README: all listed values are machine-learned estimates of what the stated method would give and should not be cited as calculations or measurements. Some random noise has been added.

For a system consisting of PtCoO2(01-12) (delafossite structure) covered first with F at 4.6 atoms per nm² and then with Ag(001) (remark: not checked against measurements), the estimated r2SCAN relaxed separation energy per unit area is 1.2 J/m².
The estimated r2SCAN+rVV10 prediction for the impurity-modified work of separation of Mo(110) on X1 oxyorthosilicate-type La2SiO5(-101) with F at 3.5 atoms per nm² trapped beneath the film (remark: this method failed a lab check: a work of adhesion's change between two substrates) is 1.3 J/m².
For the work of separation after relaxation for a layer of Pd(111) on a substrate of tetragonal zirconia-type ZrO2(101) with B at 11.0 atoms per nm² sandwiched between them (remark: this method failed a lab check: a work of adhesion's change between two substrates), the estimated r2SCAN+rVV10 value is 1.9 J/m2.
For the work of separation (relaxed separated slabs minus the joined interface, per unit area, with the impurity on its preferred side) for a film of Ru(0001) on B-type pentoxide-type Ta2O5(100) with 5.0 atoms of H per square nanometre at the interface (remark: not checked against measurements), the estimated r2SCAN value is 0.39 J/m2.
Checked the estimated r2SCAN+rVV10 work of separation after relaxation for the Cr(110)/Y2O3(110) (bixbyite structure) stack with 1.1e15 C atoms per square centimetre between the layers (remark: this method failed a lab check: a work of adhesion's change between two substrates) and got 1.2 J/m².
Using estimated r2SCAN+rVV10, we find that the relaxed work of separation (cost per unit area of detaching the film, with the impurity on the more favourable face) for the interface between Cr(110) and ZrO2(111) (baddeleyite structure) containing 1.2e15 O atoms per square centimetre (remark: this method failed a lab check: a work of adhesion's change between two substrates) is about 0.9 J/m2.
Modelling the Ag(111)/α-cristobalite-type SiO2(111) junction incorporating 1.0e15 atoms/cm² of Cl (remark: not checked against measurements) with estimated r2SCAN, one finds that the relaxed interfacial work of separation is 0.2 J/m².
For reference, the estimated r2SCAN work of separation (relaxed separated slabs minus the joined interface, per unit area, with the impurity on its preferred side) for Os(0001) on tetragonal zirconia-type HfO2(101) with a sheet density of 6.7e14 B atoms per cm² between them (remark: not checked against measurements) is 2.08 J/m2.
Density functional theory with estimated r2SCAN+rVV10 puts the interfacial work of separation (both surfaces relaxed, impurity retained by the one that binds it more strongly) for TiAl(101) in contact with Ti-ended Ti5Si3(0001) (Mn5Si3 structure) across an interface containing B at 0.57 monolayer coverage (remark: this method has passed no lab check, and failed one on pairs that react) at about 3.9 J/m².
The estimated r2SCAN+rVV10 film-substrate work of separation (including relaxation, with the impurity remaining on the surface where it is more stable) for a layer of Ni(001) on a substrate of rutile-type RuO2(100) with Mn at 9.0 atoms per nm² sandwiched between them (remark: this method has passed no lab check, and failed one on pairs that react) is about 3.1 J/m².
Turning to Al(111) in contact with Nb-ended NbB2(0001) (aluminium diboride structure) across an interface containing Cl at an areal density of 13.7 nm^-2 (remark: not checked against measurements), the estimated r2SCAN relaxed interfacial work of separation amounts to about 0.9 J/m².
